pyrite-type magnesium difluoride, S on the F site (S_F) by ML-r2SCAN, against HSE06's band edges → deepest defect transition level, from the nearer of the VBM and CBM 4.18 eV
gallium sesquioxide (Ga₂O₃) [C2/m, monoclinic], Bi on the Ga site (Bi_Ga) by ML-r2SCAN, against HSE06's band edges → deepest defect transition level, from the nearer of the VBM and CBM 1.38 eV
Sr₈O₇(O₂) [R-3m, rhombohedral], As on the O site (As_O) by ML-r2SCAN, against HSE06's band edges → deepest defect transition level, from the nearer of the VBM and CBM 1.95 eV
molybdenum dinitride (MoN₂) [P-6m2, hexagonal], B on the N site (B_N) by ML-r2SCAN, against HSE06's band edges → deepest defect transition level, from the nearer of the VBM and CBM 0.396 eV
Li8TaNb7O24 [R3], Ge on Ta's site by ML-r2SCAN, against HSE06's band edges → deepest defect transition level, from the nearer of the VBM and CBM 1.22 eV
Al₁₀In₅As₉S₉ [Pmm2, orthorhombic], O interstitial (Oᵢ) by ML-r2SCAN+rVV10, against HSE06's band edges → deepest defect transition level, from the nearer of the VBM and CBM 0.55 eV
lithium tin sulfide (LiSnS₃) [Pnma, orthorhombic], missing Li atom (V_Li) by ML-r2SCAN, against HSE06's band edges → deepest defect transition level, from the nearer of the VBM and CBM 0.490 eV
ZnIn2GeN4 [I-42m], Ag on Zn's site by ML-r2SCAN, against HSE06's band edges → deepest defect transition level, from the nearer of the VBM and CBM 0.54 eV
AgYO2 [R-3m], Co on Ag's site by ML-r2SCAN, against HSE06's band edges → deepest defect transition level, from the nearer of the VBM and CBM 1.28 eV
strontium rhodium tantalum oxide (Sr₂RhTaO₆) [P2₁/c, monoclinic], Na on the Sr site (Na_Sr) by ML-r2SCAN, against HSE06's band edges → deepest defect transition level, from the nearer of the VBM and CBM 0.395 eV
ordered Mg₀.₅Cd₀.₅Te [I-42d, tetragonal], Tl on the Mg site (Tl_Mg) by ML-r2SCAN+rVV10, against HSE06's band edges → deepest defect transition level, from the nearer of the VBM and CBM 1.07 eV
wurtz-stannite Li₂CdSiS₄, P on the S site (P_S) by ML-r2SCAN+rVV10, against HSE06's band edges → deepest defect transition level, from the nearer of the VBM and CBM 1.77 eV
ordered Mg₀.₂₅Cd₀.₅Zn₀.₂₅Se [I-4, tetragonal], Ni on the Mg site (Ni_Mg) by ML-r2SCAN+rVV10, against HSE06's band edges → deepest defect transition level, from the nearer of the VBM and CBM 0.73 eV
lutetium cobalt telluride (LuCoTe) [F-43m, cubic], Si on the Te site (Si_Te) by ML-r2SCAN, against HSE06's band edges → deepest defect transition level, from the nearer of the VBM and CBM 0.321 eV
yttrium orthotantalate (YTaO₄) [P2/c, monoclinic], Ni on the Y site (Ni_Y) by ML-r2SCAN, against HSE06's band edges → deepest defect transition level, from the nearer of the VBM and CBM 1.43 eV
GeS2 [P21/c], P on Ge's site by ML-r2SCAN+rVV10, against HSE06's band edges → deepest defect transition level, from the nearer of the VBM and CBM 1.23 eV